Estimated by a model fitted to DFT

compound  space group  case  functional  remark  result
rhombohedral LiTaO3  -  +1 state of the Au interstitial  estimated r2SCAN  -  migration enthalpy 1.17 eV
wurtzite GaN  P63mc  S-on-N substitution immediately neighbouring W occupying one Ga site  ML-predicted HSE06  shallow levels aren't counted  energy of the +3/+2 transition below the conduction band bottom 2.15 eV
θ-Al2O3  -  substitutional Cd on the Al site and substitutional Hf on the Al site side by side  estimated HSE06  shallow levels aren't counted  transition level above valence band (-1/-2) 6.12 eV
monoclinic ZrO2  P21/c  W at a Zr site beside B at a Zr site  ML-predicted HSE06  shallow levels aren't counted  thermodynamic +1/0 level above the valence band 3.31 eV